Rough figures, taken from calculations and perturbed at random

Q: What does approximate DFT (r2SCAN) give for B migration by the interstitial mechanism in CoSi2 in Fm-3m (fluorite-type) (remark: The final single points moved r2SCAN's barrier by -0.30 eV, so it depends on the k-points, or on which electronic state a run finds; In r2SCAN a form with the displaced host atom further from the guest, or the host further rearranged, lies up to 0.7 eV below the lowest compact form)?
A: The 3D migration barrier is 1.9 eV.

Q: What does approximate hybrid DFT (HSE06) give for substitutional Ge on the Si site adjacent to substitutional P on the Si site in β-Si₃N₄ in P6₃/m (remark: Ge_Si–P_Si(-5) has rearranged away from the named sites; some electrons of Ge_Si–P_Si(-5) may be the host's own; Ge_Si–P_Si(-5) may not be converged; some electrons of P_Si(-3) may be the host's own)?
A: The E_b (positive means attraction) for Ge_Si²⁻ + P_Si³⁻ → (Ge_Si–P_Si)⁵⁻ is -1.11 eV.

Q: What does approximate DFT (r2SCAN) give for diffusion of interstitial Ti in hexagonal tungsten selenide (WSe₂) in P6₃/mmc (bulk 2H, +2 charge state, unpaired electrons: 2) (remark: r2SCAN's barrier changed by -0.13 eV from the smaller supercell to the larger, so it may not be converged in the cell's size)?
A: The (0 0 1) in-plane migration barrier is 1.18 eV.

Task: estimate the approximate hybrid DFT (HSE06) result for substitutional Nb on the Hf site adjacent to substitutional Sr on the Hf site in m-HfO₂ (remark: the host may rearrange around Nb_Hf–Sr_Hf(+2); a lower state of Nb_Hf–Sr_Hf(+2) may be missing; the host may rearrange around Nb_Hf–Sr_Hf(+1)).
Answer: (2+/+) charge transition level below the CBM 5.4 eV

Q: What does approximate hybrid DFT (HSE06) give for Y on Hf's site next to a vacancy of O in HfZrO4 in Pc (an ordered alloy)?
A: The E_b (positive means attraction) for Y_Hf⁻ + Vac_O²⁺ → (Y_Hf–Vac_O)⁺ is 1.01 eV.

Q: What does approximate hybrid DFT (HSE06) give for Te on As's site next to a vacancy of As in zinc-blende GaAs in F-43m (remark: the host may rearrange around Te_As–v_As(0); Te_As–v_As can rearrange into a lower defect)?
A: The (2+/0) charge transition level above the VBM is 0.42 eV.

Task: estimate the approximate hybrid DFT (HSE06) result for substitutional La on the Zr site adjacent to substitutional Si on the Zr site in baddeleyite (ZrO₂).
Answer: (0/-) charge transition level above the VBM 0.6 eV

Task: estimate the approximate DFT (r2SCAN) result for diffusion of interstitial As in tetragonal GeO₂ in P4₂/mnm (rutile, +3 charge state).
Answer: migration barrier along [0 1 0] 1.88 eV